ScNi in contact with CdZnTe2(001) by ML-r²SCAN -> interface energy -0.18 J/m²
Nb3In in contact with AlSb(001) by ML-r²SCAN -> interface energy 0.71 J/m²
ZrSi in contact with F-terminated diamond(111) by ML-r²SCAN -> interface energy -4.11 J/m²
Pt3Pb on In2AsP(110) by ML-r²SCAN -> interface energy -0.43 J/m²
YAu in contact with 6H-SiC(000-1) by ML-r²SCAN -> interface energy 1.49 J/m²
CrP2 in contact with AlN(000-1) by ML-r²SCAN -> interface energy 2.28 J/m²
Nb3Sn in contact with Ga2AsP(110) by ML-r²SCAN -> interface energy 0.54 J/m²
TiRe in contact with CdS(10-10) by ML-r²SCAN -> interface energy -0.06 J/m²
YAg in contact with InGaP2(110) by ML-r²SCAN -> interface energy -1.62 J/m²
PdGe in contact with GaP(110) by ML-r²SCAN -> interface energy 0.94 J/m²
TiB in contact with AlGaSb2(001) by ML-r²SCAN -> interface energy 1.40 J/m²
In in contact with 6H-SiC(000-1) by ML-r²SCAN -> interface energy 1.55 J/m²
Nb3Rh on Si(001), with segregated P by ML-r²SCAN -> interface energy 0.01 J/m²
Nb3Au in contact with Ge(110) by ML-r²SCAN -> interface energy 0.55 J/m²
Ti3Cu4 in contact with AlGaSb2(001) by ML-r²SCAN -> interface energy 0.19 J/m²
PtSi in contact with GaN(10-10) by ML-r²SCAN -> interface energy 1.01 J/m²
FeB4 on 3C-SiC(110) by ML-r²SCAN -> interface energy 2.49 J/m²
WC in contact with Ga2AsSb(110) by ML-r²SCAN -> interface energy 2.47 J/m²
MgAu in contact with GaAs(001) by ML-r²SCAN -> interface energy 0.73 J/m²
ZrB12 in contact with Ge(110) by ML-r²SCAN -> interface energy 1.44 J/m²
TaPt3 in contact with AlGaAs2(110) by ML-r²SCAN -> interface energy 0.82 J/m²
Na in contact with AlGaN2(0001) by ML-r²SCAN -> interface energy 1.22 J/m²
TiRu in contact with CdZnTe2(001) by ML-r²SCAN -> interface energy 1.14 J/m²
YTe in contact with CdS(000-1) by ML-r²SCAN -> interface energy -1.51 J/m²
VPd3 in contact with GaAs(001) by ML-r²SCAN -> interface energy 0.32 J/m²
NiSi in contact with GaN(000-1) by ML-r²SCAN -> interface energy 1.35 J/m²
YS in contact with Si(001) by ML-r²SCAN -> interface energy 0.73 J/m²
LaPt2 in contact with ZnSe(110) by ML-r²SCAN -> interface energy -0.16 J/m²
TiCu2Al in contact with AlGaAs2(001) by ML-r²SCAN -> interface energy 0.95 J/m²
MgLa in contact with BP(001) by ML-r²SCAN -> interface energy -0.66 J/m²
NbPd3 on AlSb(110) by ML-r²SCAN -> interface energy -0.05 J/m²
IrGa in contact with Cd2SeTe(110) by ML-r²SCAN -> interface energy 0.77 J/m²